ML GaSe contacted by Ni(100) | ML-r²SCAN+rVV10 | unrelaxed separation energy per unit area 1.1 J m⁻²
ML PtTe2 contacted by Mg(0001) | ML-r²SCAN+rVV10 | unrelaxed separation energy per unit area 0.7 J m⁻²
ML ZrS2 contacted by As(01-12) | ML-r²SCAN+rVV10 | unrelaxed separation energy per unit area 0.4 J m⁻²
ML PtS2 contacted by VN(100) | ML-r²SCAN+rVV10 | unrelaxed separation energy per unit area 0.9 J m⁻²
ML MoS2 contacted by Cr(110) | ML-r²SCAN+rVV10 | unrelaxed separation energy per unit area 2.1 J m⁻²
ML WSi2N4 contacted by Fe(110) | ML-r²SCAN+rVV10 | unrelaxed separation energy per unit area 0.4 J m⁻²
ML PtS2 contacted by V(110) | ML-r²SCAN+rVV10 | unrelaxed separation energy per unit area 5.0 J m⁻²
ML ZrSe2 contacted by Fe(110) | ML-r²SCAN+rVV10 | unrelaxed separation energy per unit area 1.6 J m⁻²
ML WSSe (Se side down) contacted by Sn(100) | ML-r²SCAN+rVV10 | unrelaxed separation energy per unit area 0.4 J m⁻²
ML MoSi2N4 contacted by TaC(100) | ML-r²SCAN+rVV10 | unrelaxed separation energy per unit area 0.5 J m⁻²
ML PdS2 contacted by Ta(111) | ML-r²SCAN+rVV10 | unrelaxed separation energy per unit area 7.2 J m⁻²
ML PtTe2 contacted by TaC(100) | ML-r²SCAN+rVV10 | unrelaxed separation energy per unit area 1.0 J m⁻²